- Zn3SrO4 [#223]: ML-r2SCAN shifted to the HSE06 gap index of refraction at 589 nm 2.0
- C4H6Cl4Pd4Br4 [#14]: ML-r2SCAN+rVV10 shifted to the HSE06 gap index of refraction at 589 nm 2.5